Learned estimates of DFT results for known or invented materials (not calculations)

| formula | space group | system | theory | surface energy γ [J/m^2] |
|---|---|---|---|---|
| Fe5Co2Si | P4/mmm | (0 0 1) slab | ML-DFT-r2SCAN | 2.41 |